{"compound": "MgCd2ZnSe4 (magnesium cadmium zinc selenide)", "space_group": "I-4", "system": "V_Se defect, defect formation energy minimized over growth conditions", "method": "ML-r2SCAN with HSE06 band edges", "remark": "further charges may be stable", "ΔHf (EF = E_VBM + Eg/2) [eV]": 1.66}
{"compound": "YAlS3 (yttrium aluminum sulfide)", "space_group": "Pnma", "system": "Mg_Al defect", "method": "an ML model of the study of a defect (r2SCAN, against HSE06's band edges)", "remark": "further charges may be stable", "defect formation energy for a midgap Fermi level, minimized over the allowed atomic chemical potentials [eV]": 0.00}
{"compound": "Sm2Tl4In2Ga2Te11", "space_group": "P2_1/c", "system": "Tl_Ga defect, defect formation energy minimized over growth conditions", "method": "ML-r2SCAN+rVV10 with HSE06 band edges", "remark": "further charges may be stable", "ΔHf (EF = E_VBM + Eg/2) [eV]": 0.83}
{"compound": "MgTi2O2(PO4)2", "space_group": "P2_1/c", "system": "H_i defect, defect formation energy minimized over growth conditions", "method": "ML-r2SCAN with HSE06 band edges", "remark": "further charges may be stable", "ΔHf (EF = E_VBM + Eg/2) [eV]": -0.31}
{"compound": "chalcopyrite AgInTe2", "system": "N_Te defect, defect formation energy minimized over growth conditions", "method": "ML-r2SCAN+rVV10 with HSE06 band edges", "remark": "further charges may be stable", "ΔHf (EF = E_VBM + Eg/2) [eV]": 3.08}
{"compound": "Mg3HgS4 (magnesium mercury sulfide)", "space_group": "P-43m", "system": "Mg_Hg defect, defect formation energy minimized over growth conditions", "method": "ML-r2SCAN with HSE06 band edges", "remark": "further charges may be stable", "ΔHf (EF = E_VBM + Eg/2) [eV]": -0.04}
{"compound": "SrAg2SiS4", "space_group": "P3_221", "system": "Ag_Si defect, defect formation energy minimized over growth conditions", "method": "ML-r2SCAN with HSE06 band edges", "remark": "further charges may be stable", "ΔHf (EF = E_VBM + Eg/2) [eV]": 0.78}
{"compound": "Ca3Al2N4 (calcium aluminum nitride)", "space_group": "C2/m", "system": "Mn_Al defect", "method": "an ML model of the study of a defect (r2SCAN, against HSE06's band edges, with one trapped carrier's self-interaction removed)", "remark": "further charges may be stable", "defect formation energy for a midgap Fermi level, minimized over the allowed atomic chemical potentials [eV]": 0.57}
{"compound": "BaMgO2 (barium magnesium oxide)", "space_group": "P3_121", "system": "H_i defect", "method": "an ML model of the study of a defect (r2SCAN, against HSE06's band edges)", "remark": "further charges may be stable", "defect formation energy for a midgap Fermi level, minimized over the allowed atomic chemical potentials [eV]": 0.81}
{"compound": "GeO5", "space_group": "Cm", "system": "C_O defect, defect formation energy minimized over growth conditions", "method": "ML-r2SCAN+rVV10 with HSE06 band edges", "remark": "further charges may be stable", "ΔHf (EF = E_VBM + Eg/2) [eV]": 4.72}
{"compound": "BaTeS3", "space_group": "Pnma", "system": "F_S defect, defect formation energy minimized over growth conditions", "method": "ML-r2SCAN+rVV10 with HSE06 band edges", "remark": "further charges may be stable", "ΔHf (EF = E_VBM + Eg/2) [eV]": 1.23}
{"compound": "Sb8Se3S9", "space_group": "P-1", "system": "N_Se defect, defect formation energy minimized over growth conditions", "method": "ML-r2SCAN+rVV10 with HSE06 band edges", "remark": "further charges may be stable", "ΔHf (EF = E_VBM + Eg/2) [eV]": 2.30}
{"compound": "ZnSnP14 (zinc tin phosphide)", "space_group": "Pnma", "system": "Ag_P defect, defect formation energy minimized over growth conditions", "method": "ML-r2SCAN with HSE06 band edges", "remark": "further charges may be stable", "ΔHf (EF = E_VBM + Eg/2) [eV]": 1.72}
{"compound": "Ga7AlSb8 (gallium aluminum antimonide)", "space_group": "F-43m", "system": "Mg_Ga defect, defect formation energy minimized over growth conditions", "method": "ML-r2SCAN+rVV10 with HSE06 band edges", "remark": "further charges may be stable", "ΔHf (EF = E_VBM + Eg/2) [eV]": 0.33}
{"compound": "Cs3K3La2Ce2Sc2Se12", "space_group": "Cm", "system": "Cl_La defect, defect formation energy minimized over growth conditions", "method": "ML-r2SCAN+rVV10 with HSE06 band edges", "remark": "further charges may be stable", "ΔHf (EF = E_VBM + Eg/2) [eV]": 1.57}
{"compound": "Ba2Si5N8", "space_group": "Pmn2_1", "system": "La_Ba defect, defect formation energy minimized over growth conditions", "method": "ML-r2SCAN with HSE06 band edges", "remark": "further charges may be stable", "ΔHf (EF = E_VBM + Eg/2) [eV]": -0.28}
{"compound": "gamma-Bi2MoO6", "system": "Sn_Bi defect, defect formation energy minimized over growth conditions", "method": "ML-r2SCAN with HSE06 band edges", "remark": "further charges may be stable", "ΔHf (EF = E_VBM + Eg/2) [eV]": 0.95}
{"compound": "Al2AsS4", "space_group": "P4/nnc", "system": "N_Al defect, defect formation energy minimized over growth conditions", "method": "ML-r2SCAN+rVV10 with HSE06 band edges", "remark": "further charges may be stable", "ΔHf (EF = E_VBM + Eg/2) [eV]": 3.21}
{"compound": "Tb3CuSiSe7", "space_group": "P63", "system": "Zr on Tb's site, in the growth that favours it most", "method": "ML-r2SCAN with HSE06 band edges", "remark": "further charges may be stable", "ΔHf (EF = E_VBM + Eg/2) [eV]": 0.85}
{"compound": "BaYBS4", "space_group": "P21/m", "system": "Cl on S's site, in the growth that favours it most", "method": "ML-r2SCAN with HSE06 band edges", "remark": "further charges may be stable", "ΔHf (EF = E_VBM + Eg/2) [eV]": 0.62}
{"compound": "BeZnSi2P4", "space_group": "I-4", "system": "P_Si defect, defect formation energy minimized over growth conditions", "method": "ML-r2SCAN with HSE06 band edges", "remark": "further charges may be stable", "ΔHf (EF = E_VBM + Eg/2) [eV]": 0.61}
{"compound": "ScAs (scandium arsenide)", "space_group": "F-43m", "system": "V_Sc defect, defect formation energy minimized over growth conditions", "method": "ML-r2SCAN+rVV10 with HSE06 band edges", "remark": "further charges may be stable", "ΔHf (EF = E_VBM + Eg/2) [eV]": 2.79}
{"compound": "Al5C3N", "space_group": "P63/mmc", "system": "interstitial H, in the growth that favours it most", "method": "ML-r2SCAN with HSE06 band edges", "remark": "further charges may be stable", "ΔHf (EF = E_VBM + Eg/2) [eV]": 1.19}
{"compound": "MgHgS2 (magnesium mercury sulfide)", "space_group": "I-42d", "system": "V_S defect, defect formation energy minimized over growth conditions", "method": "ML-r2SCAN+rVV10 with HSE06 band edges", "remark": "further charges may be stable", "ΔHf (EF = E_VBM + Eg/2) [eV]": 1.66}